Estimated by a model fitted to DFT

{"formula": "fcc Au", "case": "V_Au-mediated Lu_Au diffusion", "xc": "estimated r2SCAN meta-GGA", "migration barrier [eV]": 1.57}
{"formula": "cubic BAs", "sg": "F-43m, cubic", "case": "Cd–La complex (Cd_B–La_B)", "xc": "ML-HSE06 hybrid DFT", "binding energy (positive if they attract) (Cd_B(+1) + La_B(0) → Cd_B–La_B(+1)) [eV]": 0.28}
{"formula": "ZnTe", "sg": "F-43m", "case": "Hf on Zn's site next to interstitial H", "xc": "estimated HSE06 hybrid DFT", "remark": "shallow levels aren't counted", "transition level above valence band (+1/-1) [eV]": 1.86}
{"formula": "garnet Y3Al5O12", "case": "Sb diffusing interstitially, -1 charge state", "xc": "ML-r2SCAN meta-GGA", "migration barrier [eV]": 0.71}
{"formula": "ZrSiO4", "sg": "I41/amd", "case": "I on O's site next to Ti on Zr's site", "xc": "ML-HSE06 hybrid DFT", "remark": "shallow levels aren't counted", "transition level above valence band (+3/+2) [eV]": 0.46}
{"formula": "α-quartz SiO2", "case": "B–Be complex (B_Si–Be_Si)", "xc": "ML-predicted HSE06 hybrid DFT", "remark": "shallow levels aren't counted", "transition level above valence band (-2/-3) [eV]": 4.97}
{"formula": "monoclinic ZrO2", "case": "Cl–Zn complex (Cl_O–Zn_Zr)", "xc": "ML-predicted HSE06 hybrid DFT", "remark": "shallow levels aren't counted", "transition level below conduction band (+1/-1) [eV]": 4.05}
{"formula": "theta-Al2O3", "case": "C–vacancy complex (C_O–V_O)", "xc": "estimated HSE06 hybrid DFT", "remark": "shallow levels aren't counted", "transition level above valence band (+4/+2) [eV]": 1.26}
{"formula": "zinc-blende GaSb", "sg": "F-43m, cubic", "case": "O–vacancy complex (O_Sb–V_Ga)", "xc": "surrogate HSE06 hybrid DFT", "binding energy (positive if they attract) (O_Sb(+1) + v_Ga(-3) → O_Sb–v_Ga(-2)) [eV]": 1.52}
{"formula": "w-AlN", "case": "Ga–Ti complex (Ga_N–Ti_Al)", "xc": "ML-HSE06 hybrid DFT", "binding energy (positive if they attract) (Ga_N(+4) + Ti_Al(+1) → Ga_N–Ti_Al(+5)) [eV]": -1.38}
{"formula": "monoclinic HfO2", "case": "Cu–Sr complex (Cu_Hf–Sr_Hf)", "xc": "surrogate HSE06 hybrid DFT", "binding energy (positive if they attract) (between neutral defects) [eV]": 1.51}
{"formula": "4H-SiC", "case": "Al–N complex (Al_Si–N_i)", "xc": "ML-HSE06 hybrid DFT", "remark": "shallow levels aren't counted", "transition level above valence band (+2/+1) [eV]": 0.15}
{"formula": "beta-Si3N4", "sg": "P63/m, hexagonal", "case": "Ta–vacancy complex (Ta_Si–V_Si)", "xc": "ML-predicted HSE06 hybrid DFT", "binding energy (positive if they attract) (Ta_Si(+1) + v_Si(0) → Ta_Si–v_Si(+1)) [eV]": 1.01}
{"formula": "zinc-blende InP", "case": "S–Sb complex (S_P–Sb_In)", "xc": "estimated HSE06 hybrid DFT", "binding energy (positive if they attract) (Fermi level at the valence band's top) [eV]": -1.04}
{"formula": "BN", "sg": "F-43m", "case": "interstitial H next to interstitial Mn", "xc": "ML-HSE06 hybrid DFT", "remark": "shallow levels aren't counted", "transition level above valence band (+1/0) [eV]": 3.52}
{"formula": "bixbyite Y2O3", "case": "C–Ca complex (C_O–Ca_Y)", "xc": "estimated HSE06 hybrid DFT", "remark": "shallow levels aren't counted", "transition level above valence band (0/-1) [eV]": 3.61}
{"formula": "wurtzite GaN", "case": "Ni diffusing interstitially, +1 charge state", "xc": "ML-estimated HSE06 hybrid DFT", "migration barrier [eV]": 0.85}
{"formula": "zinc-blende ZnSe", "sg": "F-43m", "case": "F on Se's site next to In on Zn's site", "xc": "ML-HSE06 hybrid DFT", "binding energy (positive if they attract) (between neutral defects) [eV]": 1.43}
{"formula": "α-BeO", "case": "Ga–vacancy complex (Ga_O–V_O)", "xc": "ML-predicted HSE06 hybrid DFT", "remark": "shallow levels aren't counted", "transition level above valence band (-3/-5) [eV]": 9.33}
{"formula": "zinc-blende GaAs", "case": "V_As-mediated Si_As diffusion, neutral", "xc": "ML-HSE06 hybrid DFT", "migration barrier [eV]": 2.66}
{"formula": "zincite (ZnO)", "case": "F–La complex (F_O–La_Zn)", "xc": "ML-estimated HSE06 hybrid DFT", "binding energy (positive if they attract) (between neutral defects) [eV]": -0.38}
{"formula": "diamond cubic Si", "sg": "Fd-3m, cubic", "case": "vacancy–Fe complex (V_Si–Fe_i)", "xc": "surrogate HSE06 hybrid DFT", "remark": "shallow levels aren't counted", "transition level below conduction band (+1/0) [eV]": 1.02}
{"formula": "rutile TiO2", "sg": "P42/mnm, tetragonal", "case": "Ge–N complex (Ge_Ti–N_O)", "xc": "estimated HSE06 hybrid DFT", "binding energy (positive if they attract) (Fermi level at mid-gap) [eV]": -0.02}
{"formula": "A-La2O3", "case": "As–P complex (As_O–P_O)", "xc": "ML-HSE06 hybrid DFT", "remark": "shallow levels aren't counted", "transition level above valence band (+2/0) [eV]": 2.92}
{"formula": "rutile SnO2", "case": "Re–vacancy pair moving on the Sn sublattice, singly negative", "xc": "estimated r2SCAN meta-GGA", "migration barrier [eV]": 3.86}
{"formula": "ceria (CeO2)", "case": "Hf–vacancy complex (Hf_Ce–V_Ce)", "xc": "estimated HSE06 hybrid DFT", "remark": "shallow levels aren't counted", "transition level above valence band (+1/0) [eV]": 0.95}
{"formula": "tetragonal GeO2", "case": "As–Ca complex (As_Ge–Ca_Ge)", "xc": "surrogate HSE06 hybrid DFT", "binding energy (positive if they attract) (between neutral defects) [eV]": 3.65}
{"formula": "HfZrO4", "sg": "Pc, monoclinic", "case": "Ga–Si complex (Ga_Hf–Si_O), ordered alloy structure", "xc": "ML-estimated HSE06 hybrid DFT", "binding energy (positive if they attract) (Ga_Hf(-1) + Si_O(-2) → Ga_Hf–Si_O(-3)) [eV]": 0.8}
{"formula": "2H-WSe2", "case": "Al–Re complex (Al_W–Re_W)", "xc": "surrogate HSE06 hybrid DFT", "binding energy (positive if they attract) (between neutral defects) [eV]": 1.37}
{"formula": "zinc-blende SiGe", "sg": "F-43m", "case": "Pt on Ge's site next to interstitial O, an ordered alloy", "xc": "ML-predicted HSE06 hybrid DFT", "remark": "shallow levels aren't counted", "transition level above valence band (-1/-2) [eV]": 1.07}
{"formula": "CuAu-I ordered InGaAs2", "case": "Si–Cu complex (Si_Ga–Cu_i), ordered alloy structure", "xc": "ML-predicted HSE06 hybrid DFT", "binding energy (positive if they attract) (between neutral defects) [eV]": -0.29}
{"formula": "rhombohedral LaAlO3", "case": "Co diffusing interstitially, +2 charge state", "xc": "ML-predicted r2SCAN meta-GGA", "migration barrier [eV]": 2.18}